Calculated results with some random noise added

* monoclinic HfO2 (P21/c), In on Hf's site next to interstitial Cu: approximate HSE06 (remark: the host may rearrange around In_Hf–Cu_i(-2); the host may rearrange around In_Hf–Cu_i(-3); some electrons of In_Hf–Cu_i(-3) may be the host's own; a lower state of In_Hf–Cu_i(-3) may be missing) trap level E_t − E_v (3−/2−) 5.38 eV